# Predictions of a model fitted to DFT for possibly hypothetical materials (not first-principles results)

Formula  Space group  Method  Remark  Estimated electronic band gap E_g with SOC included [eV]
Sn3MoPb3O15  P1, no. 1  ML-r2SCAN  -  1.08
AgInSSe  I212121, no. 24  ML-r2SCAN+rVV10  -  0.63
Ca3H9ClN4Se7  P-1, no. 2  ML-HSE06  -  2.11
YbY2Ti6Ag9Ir10  Pmm2, no. 25  ML-r2SCAN  -  0.00
C12H19NbO7  P21, no. 4  ML-HSE06  -  3.79
Ca7LaHf4Mg4Rh8  Cc, no. 9  ML-HSE06  -  0.01
LuFe2O6  P1, no. 1  ML-r2SCAN  -  0.44
CrS4Ni  Cmmm, no. 65  ML-r2SCAN  -  0.01
Sr2SbBiO6  P21/c, no. 14  ML-r2SCAN  -  2.20
Bi4AlSi4O14(AsO4)  P-1, no. 2  ML-HSE06  -  4.12
TiInS4  P1, no. 1  ML-HSE06+D3  -  1.40
TbZnHgSe4  P4/mcc, no. 124  ML-r2SCAN+rVV10  4f levels left out  0.00
Ga9Al7O24  R3, no. 146  ML-HSE06  -  5.71
HfPtTe  F-43m  ML-GW (G0W0 from r2SCAN)  -  0.76
CsY(SO3)2  C2/c, no. 15  ML-r2SCAN  -  4.89
Na5InO4  P2/m, no. 10  ML-HSE06  -  3.06
Rb4AsTe2Bi  P2/m, no. 10  ML-r2SCAN+rVV10  -  0.98
Ca2CdGe12Te10Se5  P-6m2, no. 187  ML-r2SCAN+rVV10  -  0.34
Ca2Pt4SnSi3  P-4m2, no. 115  ML-r2SCAN  -  0.00
Au12Sn3Ge  P4/mmm, no. 123  ML-r2SCAN  -  0.00
Cs3TcO3  C2/m, no. 12  ML-HSE06  -  2.49
(Nb2H6)(H2AsO4)2  P21/c  ML-HSE06  -  2.75
Ba5Li6Zn9Pt25  Pna21  ML-r2SCAN  -  0.00
Sc4Au3In  R-3m, no. 166  ML-r2SCAN  -  0.00